Estimates, from a fitted model

Columns: ML-estimated volume per atom V₀ [Å³]; ML-estimated total thermal conductivity [W/(m K)]; ML-estimated bulk modulus [GPa]; ML-estimated modulus of rigidity [GPa]; ML-estimated enthalpy of formation [eV atom⁻¹]
Ce21Fe8Bi7N12, 21.4 1.57 81 37.7 -1.2
orthorhombic Pr<sub>2</sub>Mo<sub>5</sub>O<sub>18</sub> (praseodymium molybdenum oxide) (Pbcn, No. 60), 15.35 1.88 48.6 25.8 -2.4
SrNb<sub>4</sub>O<sub>6</sub> (strontium niobium oxide), 12.84 17.3 193 106 -2.6
Lu-Os compound LuOs<sub>5</sub>, 16.12 16.2 286 116 -0.04
SrIn2MoSe6, 26.2 0.69 35.3 17.4 -0.9
Sn-Au compound Sn<sub>2</sub>Au<sub>5</sub>, 18.71 33.7 109 19.2 -0.10
NaMnI<sub>2</sub>H<sub>10</sub>NO<sub>10</sub>, 11.28 1.04 25.0 11.3 -0.9
BiS<sub>2</sub>N<sub>10</sub>H<sub>3</sub>, 13.06 1.83 19.4 11.4 0.36